Estimated by a model fitted to DFT

Formula & Method & Separation work [J/m^2] \\
\hline
TiC (100) [Fm-3m] grown on NbTe$_{4}$ (100) [P4/mcc] & estimated r2SCAN+rVV10 & 0.54 \\